Estimated by a model fitted to DFT

ScAlN$_{2}$(110) [wurtzite (10-10)] on a MgTe$_{2}$(110) substrate by ML-r2SCAN+rVV10 => work of separation 1.26 J/m2